Surrogate-model predictions

{"formula": "body-centered tetragonal In (101)/rhombohedral BaGeF6 (11-20) interface", "xc": "surrogate r2SCAN+rVV10", "remark": "this method failed a lab check: work of separation", "work of separation [J/m²]": 0.3}
{"formula": "marcasite-type CuSe2 (101)/pyrite-type PdAs2 (100) interface", "xc": "surrogate r2SCAN+rVV10", "work of separation [J/m²]": 0.9}
{"formula": "Cu3Au(111) on TiSi-ended Ti5Si3(0001) (Mn5Si3 structure)", "xc": "surrogate r2SCAN+rVV10", "remark": "this method has passed no lab check, and failed one on pairs that react", "work of separation [J/m²]": 2.8}
{"formula": "tetragonal Zr5Te4 (100)/orthorhombic V2MoO8 (010) interface", "xc": "surrogate r2SCAN+rVV10", "remark": "this method failed a lab check: work of separation", "work of separation [J/m²]": 1.2}